Surrogate-model predictions

Compound & Theory & Remark & Result \\
\hline
P2/c MgWO4(110) on Pmmn CrSBr(001) & ML-predicted r2SCAN+rVV10 & - & work per unit area to separate the interface into two free surfaces 0.27 J m⁻² \\
P213 PtAl(110) on P63/mmc Re(0001) & ML-predicted r2SCAN+rVV10 & - & work per unit area to separate the interface into two free surfaces 3.54 J m⁻² \\
Fm$\bar{3}$m Au(100)/Pm$\bar{3}$m CsAu(110) stack & ML-predicted r2SCAN+rVV10 & this method failed a lab check: work of separation & work per unit area to separate the interface into two free surfaces 1.22 J m⁻² \\
Li(110) on HfO$_2$(210) (polar orthorhombic hafnia type) & ML-predicted r2SCAN+rVV10 & this method failed a lab check: a work of adhesion's change between two substrates & reversible work per unit area to separate the interface into two free surfaces 1.55 J m⁻² \\
I4/mmm HfH$_2$(112)/P4/mmm TiAl(101) stack & ML-predicted r2SCAN+rVV10 & - & work per unit area to separate the interface into two free surfaces 2.71 J m⁻² \\
Pm$\bar{3}$n V$_3$Sb(111)/P6$_3$/mmc YSF(0001) stack & ML-predicted r2SCAN+rVV10 & this method failed a lab check: work of separation & work per unit area to separate the interface into two free surfaces 1.67 J m⁻² \\
Cmcm SrSn(111)/I4/mmm NbGa$_3$(112) stack & ML-predicted r2SCAN+rVV10 & - & work per unit area to separate the interface into two free surfaces 1.57 J m⁻² \\
P6$_3$/mmc Pt$_2$Si$_3$(10$\bar{1}$0)/Fm$\bar{3}$m LaS(100) stack & ML-predicted r2SCAN+rVV10 & - & work per unit area to separate the interface into two free surfaces 1.75 J m⁻² \\
Pm$\bar{3}$m HoTl(100)/Fm$\bar{3}$m Mg$_2$Si(110) stack & ML-predicted r2SCAN+rVV10 & this method failed a lab check: work of separation & work per unit area to separate the interface into two free surfaces 1.91 J m⁻² \\
Fm$\bar{3}$m LaH$_2$(111)/Pnma NiGe(011) stack & ML-predicted r2SCAN+rVV10 & - & work per unit area to separate the interface into two free surfaces 2.03 J m⁻² \\
P$\bar{6}$2m Pd$_2$Si(10$\bar{1}$0)/Pmmn RuB$_2$(110) stack & ML-predicted r2SCAN+rVV10 & - & work per unit area to separate the interface into two free surfaces 3.28 J m⁻² \\
Pm-3n V3Sn(100) on P21/m TiS3(001) & ML-predicted r2SCAN+rVV10 & this method failed a lab check: work of separation & work per unit area to separate the interface into two free surfaces 2.55 J m⁻² \\
Rh(111) on Sr-ended SrZrO3(101) (orthorhombic perovskite structure) & ML-predicted r2SCAN+rVV10 & this method failed a lab check: a work of adhesion's change between two substrates & reversible work per unit area to separate the interface into two free surfaces 1.16 J m⁻² \\
I4/mmm Mn2Au(001) on Fm-3m Na2S(111) & ML-predicted r2SCAN+rVV10 & this method failed a lab check: work of separation & work per unit area to separate the interface into two free surfaces 0.66 J m⁻² \\
P6$_3$/mmc V$_2$AlC(0001)/Fm$\bar{3}$m BaTe(100) stack & ML-predicted r2SCAN+rVV10 & this method failed a lab check: work of separation & work per unit area to separate the interface into two free surfaces 1.4 J m⁻² \\
Pm$\bar{3}$m Cu$_3$Au(110)/F$\bar{4}$3m ZrCoBi(110) stack & ML-predicted r2SCAN+rVV10 & this method failed a lab check: work of separation & work per unit area to separate the interface into two free surfaces 2.29 J m⁻² \\